Estimates, from a fitted model

In orthorhombic BiTaZn0.007As0.0024V0.0036O4.022 (Pnna) the ML-estimated static dielectric constant is 118 at room temperature.

Summary
Ba2TbNb0.4V0.6Ce0.018O6.04
ML-estimated dielectric constant: 28.4

<!-- Sr2PrNO6 ML-estimated low-frequency dielectric constant: 14.5 -->